* amorphous Si–As–Sb–Se (7 at.% Si, 18 at.% As, 37 at.% Sb and 38 at.% Se): an ML model of a learned potential density 4.97 g/cm³
* Sr2Be2Al2O7 [R-3m], strontium vacancy: ML-r2SCAN with HSE06 band edges (remark: further charges may be stable) transition level above valence band (+1/0) 0.43 eV
* Y4Sc4AgIr4Rh [Cc]: ML-r2SCAN formation energy -0.82 eV/atom
* BaCrS3 [P6_3/mmc]: ML-LDA shear modulus 23.8 GPa